ML-r2SCAN+rVV10 on a learned potential's paths gives I migration by the interstitial mechanism in FeOI [P4/nmm] (path: the easiest) an activation barrier for hopping of 0.40 eV.